Surrogate-model predictions

Q: What does surrogate r2SCAN give for Sr_Si with a neighbouring V_Si with charge +2 in SiC (space group F-43m) (3C)?
A: The long-range migration barrier is 5.45 eV.

Q: What does surrogate HSE06 give for Lu substituting for Al immediately neighbouring substitutional Ga on the N site in wurtzite AlN (space group P63mc)?
A: The binding energy of the -2 complex is 0.31 eV.

Task: estimate the ML-estimated HSE06 result for the Ge_Si-I_O pair in alpha-quartz SiO2 (space group P3221).
Answer: binding energy (positive if they attract) (Fermi level at the conduction band's bottom) 2.02 eV

Task: estimate the ML-predicted r2SCAN result for Si_Cd with a neighbouring V_Cd in charge state -2 in zinc-blende CdTe.
Answer: migration enthalpy 1.75 eV

Task: estimate the ML-estimated HSE06 result for a nearest-neighbor pair of a silicon atom at an interstitial site and a chromium interstitial in diamond cubic Si.
Answer: pair binding energy for a Fermi level at the conduction band's bottom 2.23 eV

Task: estimate the ML-predicted HSE06 result for the F_O substitutional defect paired with K on the Hf sublattice at nearest-neighbour distance in baddeleyite-type HfO2.
Answer: complex binding energy with E_F at mid-gap 1.47 eV

Task: estimate the ML-predicted HSE06 result for Be occupying one Ge site with the Ge monovacancy as its nearest neighbour in zinc-blende SiGe (space group F-43m) (an ordered alloy) (remark: shallow levels aren't counted).
Answer: -2/-3 level relative to the VBM 0.98 eV

Q: What does ML-HSE06 give for Si on the Zr sublattice with substitutional Ge on the Hf site as its nearest neighbour in HfZrO4 (space group Pc) (an ordered alloy)?
A: The reaction energy gain for Ge_Hf(+1) + Si_Zr(+1) → Ge_Hf–Si_Zr(+2) is 0.37 eV.

Task: estimate the ML-HSE06 result for silicon on the oxygen site paired with a Sn_Si substitution in HfSiO4 (space group I41/amd) (remark: shallow levels aren't counted).
Answer: thermodynamic 0/-2 level above the valence band 4.15 eV

Q: What does ML-HSE06 give for In on Ga's site next to interstitial vanadium (V, which isn't a vacancy) in beta-Ga2O3 (space group C2/m)?
A: The complex binding energy (In(Ga)^× + vanadium(i)^• ⇌ (In(Ga)–vanadium(i))^•, positive if bound) is 0.09 eV.

Task: estimate the surrogate HSE06 result for a complex of substitutional Se on the S sublattice and a vacant W site in 2H-WS2 (space group P63/mmc).
Answer: binding energy evaluated at the valence band's top 0.19 eV

Q: What does ML-estimated HSE06 give for a complex of one Si atom in place of a host B atom and Sb substituting for B at nearest-neighbour separation in cubic BN?
A: The binding energy with the Fermi level at the conduction band's bottom is 1.94 eV.

Q: What does ML-estimated HSE06 give for the Ge_Ga-Sn_Ga complex in zinc-blende GaAs?
A: The pair binding energy (Ge_Ga(+1) + Sn_Ga(+1) → Ge_Ga–Sn_Ga(+2)) is -0.28 eV.

Task: estimate the surrogate HSE06 result for the B_Ga-Cl_i pair in zinc-blende GaSb (space group F-43m) (remark: shallow levels aren't counted).
Answer: ε(0/-1) above the valence band maximum 0.43 eV

Task: estimate the surrogate HSE06 result for one F atom in place of a host O atom directly beside the N_i defect in α-Al2O3.
Answer: binding energy for F_O(-1) + N_i(-1) → F_O–N_i(-2) 1.32 eV

Q: What does ML-hybrid DFT (HSE06) give for a vanadium interstitial defect next to a beryllium interstitial defect in diamond-cubic Ge?
A: The pair binding energy (positive means attraction) for E_F at the VBM is 0.07 eV.